Estimated by a model fitted to DFT

Compound	Method	Remark	Interfacial work of separation [J/m²]
Pnma TiB(001) on top of Pnma Nb2C(100)	ML-r2SCAN+rVV10	-	4.65
P42/mnm CoF2(110) on top of I4/mmm Na4OI2(001)	ML-r2SCAN+rVV10	-	0.46
P63/mmc InGaO3(10-12) on top of P-4m2 InGaP2(112) [zincblende (110)]	ML-r2SCAN+rVV10	-	1.15
W(110)/rutile-structured GeO2(100)	ML-r2SCAN+rVV10	this method failed a lab check: a work of adhesion's change between two substrates	2.82
Pmmn Ag3Sn(100) on top of Pm-3m CsCl(110)	ML-r2SCAN+rVV10	this method failed a lab check: work of separation	0.4
Cmcm NiB(111) on top of Ibam Ti6Ge5(110)	ML-r2SCAN+rVV10	-	3.3
P21/c Ca3WO6(10-1) on top of Fd-3m ZnAl2O4(110)	ML-r2SCAN+rVV10	-	2.59
Pm-3m TmAu(111) on top of P4/mmm BaNb4O6(001)	ML-r2SCAN+rVV10	-	2.3
P6/mmm MgB2(10-10) on top of Cmcm Al2TiO5(010)	ML-r2SCAN+rVV10	this method failed a lab check: work of separation	2.18
Pm-3m ScPt3(100) on top of I-42d CdSnP2(100)	ML-r2SCAN+rVV10	this method failed a lab check: work of separation	2.86
Cmcm TiSi2(010) on top of P-43m Cu3TaS4(100)	ML-r2SCAN+rVV10	this method failed a lab check: work of separation	1.51
C2/c Li3TaO4(001) on top of Pm-3m BaSnO3(110)	ML-r2SCAN+rVV10	-	1.3
P63/mmc Tm(0001) on top of Pnma Sr2Si(100)	ML-r2SCAN+rVV10	this method failed a lab check: work of separation	1.3
Pm-3m SmRh(110) on top of Fm-3m NaCl(110)	ML-r2SCAN+rVV10	this method failed a lab check: work of separation	0.65
Pm-3m RuAl(110) on top of P42/nmc ZrO2(100)	ML-r2SCAN+rVV10	this method failed a lab check: work of separation	1.6
Pm-3m Ba3SnO(100) on P42/mnm MoO2(001)	ML-r2SCAN+rVV10	-	1.73